Estimates for ideal, clean interfaces

surrogate r2SCAN+rVV10 run on niobium (110)/cubic tantalum nitride (100) junction finished: ideal work of separation = 3.28 J m-2
surrogate r2SCAN+rVV10 run on AuZn (110)/scandium monosilicide (001) junction finished: ideal work of separation = 2.42 J m-2